# Surrogate-model predictions

CuPd(110)/zircon-type yttrium phosphate (100) interface by ML-r2SCAN+rVV10 (remark: this method failed a lab check) -> equilibrium wetting angle θeq 124 degrees
platinum(001)/Zr-ended aluminium diboride-type zirconium diboride (0001) interface by ML-r2SCAN+rVV10 (remark: this method failed a lab check) -> equilibrium wetting angle θeq 0 degrees
nickel(111)/titanium disilicide (001) (C49 type) interface by ML-r2SCAN+rVV10 (remark: this method failed a lab check) -> equilibrium wetting angle θeq 44 degrees
palladium(111)/molybdite-type molybdenum trioxide (100) interface by ML-r2SCAN+rVV10 (remark: this method failed a lab check) -> equilibrium wetting angle θeq 128 degrees
sodium(110)/zircon-type hafnium silicate (100) interface by ML-r2SCAN+rVV10 (remark: this method failed a lab check) -> equilibrium wetting angle θeq 3 degrees
iridium(001)/rock salt-type titanium carbide (110) interface by ML-r2SCAN+rVV10 (remark: this method failed a lab check) -> equilibrium wetting angle θeq 52 degrees
tungsten(110)/anti-anatase-type dimolybdenum nitride (001) interface by ML-r2SCAN+rVV10 (remark: this method failed a lab check) -> equilibrium wetting angle θeq 80 degrees
ruthenium(0001)/Nb-ended 211 MAX-type Nb₂AlC(0001) interface by ML-r2SCAN+rVV10 (remark: this method failed a lab check) -> equilibrium wetting angle θeq 38 degrees